# Values estimated by a neural network (not calculations)

Calculations on Sn18H18Ba2N2O22 [#2] with ML-r2SCAN+rVV10 shifted to the HSE06 gap yield an ideal PCE at 0.5 μm absorber thickness (direct transitions only) of 3 %.
Calculations on Pu5NbS6O36 [#36] with ML-r2SCAN+U+rVV10 shifted to the HSE06 gap yield an ideal PCE at 0.5 μm absorber thickness (direct transitions only) of 4 %.
Calculations on YCuSnSe3 [#11] with ML-r2SCAN+rVV10 shifted to the HSE06 gap yield an ideal PCE at 0.5 μm absorber thickness (direct transitions only) of 16 %.
With ML-r2SCAN+rVV10 shifted to the HSE06 gap, we obtain for Ba6Sr9Sb7PN2 [#150] an ideal PCE at 0.5 μm absorber thickness (direct transitions only) of 29 %.
With ML-r2SCAN+rVV10 shifted to the HSE06 gap, we obtain for RbTl2MgBr5 [#140] an ideal PCE at 0.5 μm absorber thickness (direct transitions only) of 0 %.
With ML-r2SCAN shifted to the HSE06 gap, we obtain for Eu2SiMoO8 [#1] an ideal PCE at 0.5 μm absorber thickness (direct transitions only) of 6 %.
Calculations on Te2Li4BiSb [Pmm2] with ML-r2SCAN+rVV10 shifted to the HSE06 gap yield an ideal PCE at 0.5 μm absorber thickness (direct transitions only) of 22 %.
With ML-r2SCAN+rVV10 shifted to the HSE06 gap, we obtain for KCdRhBr6 [Cm] an ideal PCE at 0.5 μm absorber thickness (direct transitions only) of 5 %.
With ML-r2SCAN+U shifted to the HSE06 gap, we obtain for BaLu3Fe3TiO12 [R3] an ideal PCE at 0.5 μm absorber thickness (direct transitions only) of 0 %.
With ML-r2SCAN+rVV10 shifted to the HSE06 gap, we obtain for RbMg11Cu2AgS13 [#82] an ideal PCE at 0.5 μm absorber thickness (direct transitions only) of 2 %.
With ML-r2SCAN+rVV10 shifted to the HSE06 gap, we obtain for RbGa3Br8 [#12] an ideal PCE at 0.5 μm absorber thickness (direct transitions only) of 0 %.
Calculations on Ba8CaZn2P2O16 [#2] with ML-r2SCAN shifted to the HSE06 gap yield an ideal PCE at 0.5 μm absorber thickness (direct transitions only) of 0 %.
With ML-r2SCAN+rVV10 shifted to the HSE06 gap, we obtain for C28H20Cl6VN4 [P-1] an ideal PCE at 0.5 μm absorber thickness (direct transitions only) of 3 %.
With ML-r2SCAN+rVV10 shifted to the HSE06 gap, we obtain for H8C10SBr2OF2 [P-1] an ideal PCE at 0.5 μm absorber thickness (direct transitions only) of 0 %.
With ML-r2SCAN+U shifted to the HSE06 gap, we obtain for Bi3Mn5O16 [#8] an ideal PCE at 0.5 μm absorber thickness (direct transitions only) of 19 %.
Calculations on Ca3CdSb6Au2F48 [P-1] with ML-r2SCAN shifted to the HSE06 gap yield an ideal PCE at 0.5 μm absorber thickness (direct transitions only) of 0 %.